crystalline HfW on amorphous ZrO2 with 7 O/nm² between them by ML-DFT-r2SCAN (remark: a learned potential made the glass; this method failed a lab check) => metal gate effective work function 3.65 eV
crystalline VWN2 on amorphous HfO2 by ML-DFT-r2SCAN (remark: a learned potential made the glass; this method failed a lab check) => metal gate effective work function 3.91 eV
CoMg/a-ZrO2 interface by ML-DFT-r2SCAN (remark: a learned potential made the glass; this method failed a lab check) => metal gate effective work function 3.52 eV
Ag3Sc/a-ZrO2 interface by ML-DFT-r2SCAN (remark: a learned potential made the glass; this method failed a lab check) => metal gate effective work function 3.69 eV